1. ScPt(111) contact on rhombohedral InSe(0001): ML-r2SCAN+rVV10 with HSE06 band edges (remark: this method failed a lab check) electron Schottky barrier 0.48 eV
2. Ba₃HgAl₂O₅Te in P2₁3: ML-HSE predicted energy band gap 2.74 eV
3. crystalline NbZrN₂ deposited on SiO₂: ML-r²SCAN (remark: a learned potential made the glass; this method failed a lab check) effective work function of the metal on the dielectric 3.89 eV
4. InGaAs (In content 25%)–GaAsSb (Sb content 62.5%) heterointerface, pseudomorphic on AlAs₀.₈₇₅P₀.₁₂₅(001): ML-HSE06 with spin–orbit coupling (remark: this method failed a lab check) CBM of GaAs₀.₃₇₅Sb₀.₆₂₅ relative to In₀.₂₅Ga₀.₇₅As 0.42 eV
5. UO₂(OK)₂ in Cmce, (010) surface, from the bulk band edges: ML-HSE VBM depth below vacuum 5.08 eV
6. NaAgMgO₂ in P3m1: ML-r²SCAN formation energy per atom -1.59 eV/atom
7. Sc₉Al₃O₂ in P3̄m1: ML-r2SCAN+rVV10 predicted energy band gap 0.00 eV
8. MoB(001) contact on YVO₄(110): ML-r2SCAN+rVV10 with HSE06 band edges (remark: this method failed a lab check) electron Schottky barrier 0.48 eV
9. HfBeTl₂Cd₄Te₈ in I4̄: ML-r²SCAN conduction-band effective mass 0.82 m_0
10. amorphous Te-As-Si (29 at.% As and 20 at.% Si, balance Te): ML-r2SCAN+D3 (remark: a learned potential made the glass) ΔE_form 0.07 eV/atom
11. PrZrCl₇ in P1̄, (11̄0) surface: ML-r2SCAN+rVV10 (remark: 4f levels left out) VBM depth below vacuum 8.17 eV
12. AgHgSF in Pmma, interstitial Ag (Agᵢ) diffusion, ion charge: 1, path: the easiest: ML-r2SCAN+rVV10 on a learned potential's paths migration barrier Em 0.01 eV
13. Al(N₂)₃ in C2/c: ML-r²SCAN shear modulus G 12.6 GPa
14. crystalline BaSr deposited on ZrO₂: ML-r²SCAN (remark: a learned potential made the glass) rigid work of separation 3.12 J m-2
15. amorphous Se-S-Ge (38 at.% S and 6 at.% Ge, balance Se): ML-r2SCAN+rVV10 (remark: a learned potential made the glass) Young's modulus 10.8 GPa
16. RhSi2 in Cmce, Rh and Si on each other's sites, charge: 0: ML-r²SCAN formation energy of a pair of neighbouring anti-site defects 2.43 eV
17. Rb2ZnGeSe4 in I-4, neutral Se vacancy, Se-rich: ML-r²SCAN formation energy 1.87 eV
18. amorphous zinc silicon tungsten germanium oxide (Zn₀.₅₁Si₀.₂₄W₀.₁₇Ge₀.₀₈O₁.₆₆): ML-r2SCAN+rVV10 (remark: a learned potential made the glass) density 4.89 g cm⁻³
19. amorphous hafnium tantalum yttrium silicon oxide (Hf₀.₇₃Ta₀.₁₄Y₀.₁Si₀.₀₃O₂.₀₂): ML-r2SCAN with HSE06's shift (remark: a learned potential made the glass; this method failed a lab check) predicted Eg (Tauc) 5.11 eV
20. Ag₂SiSe₃ in Pa3̄, (100) surface: ML-r²SCAN VBM depth below vacuum 5.43 eV
21. Ba₀.₅Pb₀.₅HfO₃–AgTaO₃ heterointerface, pseudomorphic on KNb₀.₇₅Sb₀.₂₅O₃(001): an ML model of a dielectric-dependent hybrid with spin–orbit coupling (remark: this method failed a lab check) VBM of Ba₀.₅Pb₀.₅HfO₃ relative to AgTaO₃ 0.04 eV
22. Sc₉Zn₈Co₁₅Se₂S₄₂ in R3̄m: ML-r²SCAN predicted energy band gap 0.69 eV
23. CsBa₂HfTaO₇ in P4/mmm: ML-r²SCAN bulk elastic modulus 101 GPa
24. Mg₂FeO₃F in P4/nmm, (001) surface, from the bulk band edges: ML-r2SCAN+U VBM depth below vacuum 6.00 eV
25. IrAl₄ in I4/m: ML-r²SCAN unscreened plasma frequency 4.53 eV
26. amorphous As-S-Ga (37 at.% S and 8 at.% Ga, balance As): ML-r2SCAN+D3 (remark: a learned potential made the glass) ΔE_form -0.09 eV/atom
27. Si₀.₇Nb₀.₃O₂.₁₅/GaN interface: ML-r2SCAN with hybrid band edges (remark: a learned potential made the glass; this method failed a lab check) ΔEc (Si₀.₇Nb₀.₃O₂.₁₅ minus GaN) 1.89 eV
28. amorphous aluminum indium hafnium oxide (Al₀.₅₄In₀.₂₈Hf₀.₁₈O₁.₅₉): ML-r2SCAN+rVV10 (remark: a learned potential made the glass) per-atom formation energy -2.91 eV/atom
29. PdPtBe₄ in I4₁/a, (112) surface: ML-BEEF-vdW, on RPBE's structures adsorption energy ΔE_H calculated with the BEEF-vdW functional -0.38 eV
30. amorphous Mo85Hf15 oxynitride with 19% N: ML-r²SCAN (remark: a learned potential made the glass) static k value 17.3
31. BaLaGaTiO₆ in P2/m, Gaᵢ: ML-DD-RSH-CAM (remark: further charges may be stable) (0/1+) charge transition level above the VBM 4.61 eV
32. AcAsSe₃ in P2₁/c: ML-r2SCANh electronic part of the relative permittivity (εel) 7.09